formula  functional  remark  conduction band offset (B0.6Zn0.4O0.79N0.34 relative to 4H-SiC) [eV]
interface between a-B0.6Zn0.4O0.79N0.34 and 4H-SiC  ML-r2SCAN with hybrid band edges  a learned potential made the glass; this method failed a lab check  1.06